Estimates for ideal, clean interfaces

| compound | functional | remark | W_sep [J/m^2] |
|---|---|---|---|
| TaGe2 (0001)/BaCu2Se2 (001) stack | ML-r2SCAN+rVV10 | this method failed a lab check: work of separation | 1.87 |
| RbYS2 (11-20)/CaMgC2O6 (10-14) stack | ML-r2SCAN+rVV10 | - | 0.55 |
| Cmcm BaPd(010) on Fm-3m InTe(111) | ML-r2SCAN+rVV10 | - | 1.25 |
| RuAl (110) in contact with lithium niobate-structured LiTaO3 (10−10) | ML-r2SCAN+rVV10 | this method failed a lab check: a work of adhesion's change between two substrates | 1.41 |
| Ni (111)/Sc2C (01-11) stack | ML-r2SCAN+rVV10 | - | 3.36 |
| Tl (0001) in contact with antifluorite-structured Li2O (111) | ML-r2SCAN+rVV10 | this method failed a lab check: a work of adhesion's change between two substrates | 0.39 |
| Mg (10-11)/AlB2 (10-12) stack | ML-r2SCAN+rVV10 | - | 2.02 |
| Sn(100) on CaMoO4(001) (scheelite structure) | ML-r2SCAN+rVV10 | this method failed a lab check: a work of adhesion's change between two substrates | 0.33 |
| HoRh (100)/In2Si2O7 (110) stack | ML-r2SCAN+rVV10 | this method failed a lab check: work of separation | 3.14 |
| Zr2InN (0001)/CuGaSe2 (101) stack | ML-r2SCAN+rVV10 | this method failed a lab check: work of separation | 2.83 |
| Cu3Ge (100)/ZrRu (111) stack | ML-r2SCAN+rVV10 | - | 3.66 |
| Nb5Ge3 (101)/InGaO3 (0001) stack | ML-r2SCAN+rVV10 | this method failed a lab check: work of separation | 2.77 |